melt-quenched amorphous silicon magnesium boron oxynitride (Mg/(Si+Mg+B) = 0.25, B/(Si+Mg+B) = 0.18, N/(N+O) = 0.8) by ML-r2SCAN+rVV10 (remark: a learned potential made the glass) -> density 2.82 g/cm³
PtGeSe [Pca21], Cl on Se's site by ML-HSE06 (remark: further charges may be stable) -> transition level above valence band (+1/0) 0.80 eV
SrCl2(110)/cubic CdSe(110) by ML-r2SCAN+rVV10 with HSE06 band edges -> valence offset (film less substrate) -2.19 eV
(11-20) Bi2MoY6 surface [P-62m] by an ML model of the study of adsorption in HSE06+D4 (starting from r2SCAN's structures) -> adsorption energy of O by HSE06+D4 -3.58 eV
ThBaTeBr2F11 [Cm] by ML-r2SCAN+rVV10 -> hole mass 10.5 m_e
(010) Ta3F7 surface [Cmce] by ML-r2SCAN+rVV10 -> ionization energy 4.63 eV
Pt3Ga/diamond(111) by ML-r2SCAN with HSE06 band edges (remark: this method failed a lab check) -> electron barrier 4.37 eV
Y3Al5O12(110)/MgTiO3(10-14), fit 3 by ML-r2SCAN+rVV10 with HSE06 band edges -> valence offset (film less substrate) 0.51 eV
crystalline MoAlN2 on amorphous HfSiO4 with 2 O/nm² between them by ML-r²SCAN (remark: a learned potential made the glass) -> unrelaxed work of separation 2.55 J/m²
GaSb0.9375As0.0625/InP0.9375As0.0625 heterostructure (substrate: GaAs(001)) by ML-HSE06 with spin–orbit coupling (remark: this method failed a lab check) -> hole barrier from the first layer into the second 1.30 eV
CoSn gate electrode on ZrO2 by ML-r²SCAN (remark: a learned potential made the glass; this method failed a lab check) -> effective work function 4.33 eV
amorphous Si51P32B10Al7 oxide by ML-r²SCAN (remark: a learned potential made the glass) -> static dielectric constant 4.11